Task: estimate the ML-r²SCAN+rVV10 result for ML ZrNCl/Ti(112̄0).
Answer: ideal work of separation (unrelaxed) 1.60 J/m²

Q: What does ML-r²SCAN+rVV10 give for monolayer WSSe (Se side down) on TaC(100)?
A: The ideal work of separation (unrelaxed) is 0.54 J/m².

Q: What does ML-r²SCAN+rVV10 give for ML Bi₂Te₃/TiS₂?
A: The ideal work of separation (unrelaxed) is 0.26 J/m².

Q: What does ML-r²SCAN+rVV10 give for ML PbI₂/Ag(100)?
A: The ideal work of separation (unrelaxed) is 0.40 J/m².

Q: What does ML-r²SCAN+rVV10 give for ML Bi₂Se₃/Pd(110)?
A: The ideal work of separation (unrelaxed) is 2.29 J/m².

Q: What does ML-r²SCAN+rVV10 give for ML Bi₂Te₃/Td-MoTe₂?
A: The ideal work of separation (unrelaxed) is 0.25 J/m².

Task: estimate the ML-r²SCAN+rVV10 result for ML ZrS₂/NiSi₂(110).
Answer: ideal work of separation (unrelaxed) 0.39 J/m²

Task: estimate the ML-r²SCAN+rVV10 result for ML ZrS₃/NbS₂.
Answer: ideal work of separation (unrelaxed) 0.28 J/m²

Q: What does ML-r²SCAN+rVV10 give for ML PdSe₂/VTe₂?
A: The ideal work of separation (unrelaxed) is 0.27 J/m².

Task: estimate the ML-r²SCAN+rVV10 result for ML PbI₂/Pd(110).
Answer: ideal work of separation (unrelaxed) 1.54 J/m²

Task: estimate the ML-r²SCAN+rVV10 result for monolayer BiOBr on Cu(110).
Answer: ideal work of separation (unrelaxed) 0.55 J/m²

Q: What does ML-r²SCAN+rVV10 give for ML h-BN/Ni(100)?
A: The ideal work of separation (unrelaxed) is 0.83 J/m².

Task: estimate the ML-r²SCAN+rVV10 result for monolayer BiOBr on ZrTe2.
Answer: ideal work of separation (unrelaxed) 0.21 J/m²

Q: What does ML-r²SCAN+rVV10 give for ML GaSe/TiSe₂?
A: The ideal work of separation (unrelaxed) is 0.25 J/m².

Task: estimate the ML-r²SCAN+rVV10 result for ML BiOI/Tl(101̄0).
Answer: ideal work of separation (unrelaxed) 0.32 J/m²

Task: estimate the ML-r²SCAN+rVV10 result for monolayer ZrSe2 on 1T-TaSe2.
Answer: ideal work of separation (unrelaxed) 0.27 J/m²